Properties predicted by machine learning for possibly hypothetical materials (not simulated directly).

crystal, symmetry, theory, remark, result
Ti3Pt5 on β-Ga2O3(100), -, ML-r2SCAN with HSE06 band edges, this method failed a lab check, electron barrier 0.37 eV
Sc2InCo14Rh21, P-4m2, ML-DFT-r2SCAN, -, shear modulus 92 GPa